These calculated values have been blurred a little, so none is exact.

In this work, the shift of the electron barrier for the arsenic interstitial at site 1 (3 Ti and 5 Ge neighbours) in an amorphous Ti$_{0.50}$Ge$_{0.50}$ contact layer on germanium (sample 1) at the approximate r²SCAN (VASP, unrelaxed) level is 0.0 eV.
Going by approximate r²SCAN (Ansatz, on VASP's structure), the shift of the electron barrier for the Sn_Si defect coordinated to 1 Ge and 3 Si at site 1 in plane 4 of Si$_{0.5}$Ge$_{0.5}$/a-Ti$_{0.33}$(Si,Ge)0.67 junction sample 4 should be about 0.08 eV.
The approximate HSE06 + spin-orbit coupling value of the shift of the electron barrier for As for Si in the film (site 1, with 1 Ti and 3 Si as neighbours) at a contact of amorphous Ti0.50Si0.50 on Si, sample 10 is about -0.12 eV.
If you need the shift of the electron barrier for sample 7 of the Ga-doped amorphous Ti$_{0.50}$(Si,Ge)0.50 contact on Si$_{0.5}$Ge$_{0.5}$ (dopant replacing Si at film site 11, next to 7 Ti and 2 Si), approximate r²SCAN (VASP, relaxed, k points: 4) gives 0.10 eV.
The shift of the electron barrier that approximate r²SCAN (VASP, relaxed) assigns to Sn for Si in plane 2 (site 1, with 3 Ge and 1 Si as neighbours) at a contact of amorphous Ti0.50(Si,Ge)0.50 on Si0.5Ge0.5, wide sample 1 is 0.0 eV.
Using approximate r²SCAN (Ansatz, on VASP's structure), we find that the shift of the electron barrier for B for Si in plane 1 (site 2, with 1 Ti and 4 Si as neighbours) at a contact of amorphous Ti0.33Si0.67 on Si, sample 3 is -0.04 eV.
Using approximate r²SCAN (VASP, unrelaxed), we find that the shift of the electron barrier for P substituting for Si in atomic layer 1 (site 1, coordinated by 1 Ti, 1 Ge and 2 Si) in sample 3 of an amorphous Ti$_{0.50}$(Si,Ge)0.50 contact on Si$_{0.5}$Ge$_{0.5}$ is about -0.1 eV.
The value we adopt for the approximate r²SCAN (VASP, relaxed) shift of the electron barrier of Ga for Si in plane 5 (site 3, with 4 Si as neighbours) at a contact of amorphous Ti0.50Si0.50 on Si, wide sample 3 is 0.34 eV.
Density functional theory with approximate r²SCAN (VASP, relaxed) puts the shift of the electron barrier for sample 2 of an amorphous Ti$_{0.33}$Si$_{0.67}$ contact to Si with B inserted in a void within the film (site 1, without neighbours) at about -0.3 eV.
Q: What is the approximate HSE06 + spin-orbit coupling shift of the electron barrier for the P_Si defect coordinated to 2 Ge and 2 Si at site 1 in plane 3 of Si$_{0.5}$Ge$_{0.5}$/a-Ti$_{0.50}$(Si,Ge)0.50 junction sample 1? A: about -0.55 eV.
In the case of As for Si in the film (site 3, with 7 Ti and 2 Si as neighbours) at a contact of amorphous Ti0.50(Si,Ge)0.50 on Si0.5Ge0.5, sample 2, the shift of the electron barrier from approximate HSE06 (VASP, unrelaxed, k points: 2) is -0.03 eV.
Using approximate HSE06 + spin-orbit coupling, we find that the shift of the electron barrier for wide model 6 of the a-Ti$_{0.50}$Si$_{0.50}$/Si interface with As_Si in plane 4 (site 6, 4 Si in the first shell) is -0.39 eV.
Result for substitutional Al on Si site 3 of plane 2, with 4 Si nearest neighbors, in sample 1 of an amorphous Ti$_{0.33}$Si$_{0.67}$ contact to Si, approximate r²SCAN (VASP, relaxed) level, shift of the electron barrier: about 0.12 eV.
When substitutional As on Si site 1 of plane 4, with 4 Si nearest neighbors, in sample 2 of an amorphous Hf$_{0.50}$Si$_{0.50}$ contact to Si is treated with approximate HSE06 + spin-orbit coupling, the shift of the electron barrier is about -0.3 eV.
If approximate HSE06 + spin-orbit coupling is used for P substituting for Si in atomic layer 1 (site 1, coordinated by 2 Ti, 1 Ge and 3 Si) in sample 4 of an amorphous Ti$_{0.50}$(Si,Ge)0.50 contact on Si$_{0.5}$Ge$_{0.5}$, the resulting shift of the electron barrier is about 0.00 eV.
Our approximate r²SCAN (VASP, relaxed, spin orbit: False) estimate of the shift of the electron barrier for substitutional In on Si site 1 of plane 2, with 4 Si nearest neighbors, in sample 2 of an amorphous Ti$_{0.33}$Si$_{0.67}$ contact to Si is 0.1 eV.
According to approximate r²SCAN (VASP, unrelaxed), the shift of the electron barrier for substitutional Sb on Si site 1 of plane 4, with 4 Si nearest neighbors, in sample 2 of an amorphous Zr$_{0.50}$Si$_{0.50}$ contact to Si equals about -0.7 eV.
